Neural-network predictions for materials that may not exist (not calculations)

Task: estimate the ML-r2SCAN+rVV10 result for tetragonal YSi₂ (001) covered by tetragonal Cs₂HgO₂ (101) (remark: this method failed a lab check).
Answer: ideal work of separation (W_sep) 0.34 J/m²

Task: estimate the ML-r2SCAN+rVV10 result for Cd₅MnO₄(OH)₇Cl₂ (P3m1).
Answer: B_0 43.6 GPa

Q: What does ML-r2SCAN+rVV10 with HSE06 band edges give for P42/mnm TiO2(101) on 4H SiC(0001)A?
A: The valence-band offset (TiO₂ minus SiC) is -1.13 eV.

Q: What does ML-r2SCAN+rVV10 give for the Ca₁₃Fe₄C₂O₂(11-26) surface (P-3m1)?
A: The γ_surf is 0.74 J/m².

Task: estimate the ML-r2SCAN+D3 result for Ge₁₃Se₇₂Si₁₅ glass (remark: a learned potential made the glass).
Answer: formation energy -0.25 eV/atom

Q: What does ML-r2SCAN with HSE06's shift give for Zr₀.₄₂W₀.₃Al₀.₂₈O₂.₁₆ glass (remark: a learned potential made the glass; this method failed a lab check)?
A: The estimated optical gap E_opt from Tauc extrapolation is 4.28 eV.

Task: estimate the ML-r²SCAN result for Zn4HfN4 (P63/mmc).
Answer: estimated energy gap 0.62 eV

Task: estimate the ML-r2SCAN+rVV10 result for single-layer MoSSe (Se side down) in contact with Nb₂CS₂.
Answer: work of separation without relaxation 0.36 J/m²